- hexagonal CaFe3B2 (space group P6422): ML-r²SCAN ε_2 at 1.5 eV excluding the intraband (Drude) term 22.5
- triclinic Ca8Tl18SeS2O26 (space group P-1): ML-r²SCAN shifted to the HSE06 gap absorption threshold for vertical transitions at α = 1 μm⁻¹ 2.44 eV